* Zr3PdPt2InZn2 [#38]: ML-DFT (r2SCAN) formation energy per atom -0.85 eV/atom
* HfSn9Ge2Bi3Pd43 [#99]: ML-DFT (r2SCAN) elastic shear modulus 51 GPa